Neural-network predictions for materials that may not exist.

CdMgGe2As4 (I-4, No. 82) by ML-r2SCAN+rVV10 and r2SCAN → largest longitudinal g 5 mV m/N
Y2SeO6 (P321) by ML-r²SCAN → largest longitudinal g 23 mV m/N
OsY7Na7Se15S (Cm, No. 8) by ML-r²SCAN → largest longitudinal g 37 mV m/N
Al2BaSiO6 (P1, No. 1) by ML-r²SCAN → largest longitudinal g 124 mV m/N
Be2GdAgF8 (I422, No. 97) by ML-r2SCAN and HSE06 → largest longitudinal g 8 mV m/N
CaBiAl3O7 (P21) by ML-r²SCAN → largest longitudinal g 69 mV m/N
Ga2CaP2O7 (R32, No. 155) by ML-r²SCAN → largest longitudinal g 17 mV m/N
Ba2YVO6 (Cmc21) by ML-r²SCAN → largest longitudinal g 23 mV m/N
LuTlP2S6 (P2_1, No. 4) by ML-r2SCAN+rVV10 and r2SCAN → largest longitudinal g 55 mV m/N
BaTa2N4 (Cc) by ML-r²SCAN → largest longitudinal g 310 mV m/N
Ga4Ge3S12 (R3, No. 146) by ML-r²SCAN → largest longitudinal g 42 mV m/N
TaCu3S2Se2 (Cmm2, No. 35) by ML-r2SCAN+rVV10 and r2SCAN → largest longitudinal g 59 mV m/N
Al3YSrO7 (P2_1, No. 4) by ML-r²SCAN → largest longitudinal g 71 mV m/N
VBiSr2O6 (Cmc2_1, No. 36) by ML-r²SCAN → largest longitudinal g 19 mV m/N
Y4O4S3 (Amm2, No. 38) by ML-r²SCAN → largest longitudinal g 42 mV m/N
Sr3Ge7Te4As2P6 (Fdd2, No. 43) by ML-r²SCAN → largest longitudinal g 40 mV m/N
ZnIn2S2Se2 (C2) by ML-r2SCAN+rVV10 and r2SCAN → largest longitudinal g 63 mV m/N
GaCu2BS4 (I-4, No. 82) by ML-r²SCAN → largest longitudinal g 11 mV m/N
NiIrSbO6 (P42nm) by ML-r2SCAN+U and HSE06 → largest longitudinal g 6 mV m/N
calcium dichromate (CaCr2O7) (P2_1, No. 4) by ML-r²SCAN → largest longitudinal g 108 mV m/N
Li2PtGeS4 (Pc) by ML-r2SCAN and HSE06 → largest longitudinal g 43 mV m/N
GeS4 (P2_1, No. 4) by ML-r²SCAN → largest longitudinal g 78 mV m/N
CuAs2 (I4_122, No. 98) by ML-r2SCAN+rVV10 and r2SCAN → largest longitudinal g 2 mV m/N
NiGeV2O8 (R3, No. 146) by ML-r2SCAN+U and HSE06 → largest longitudinal g 29 mV m/N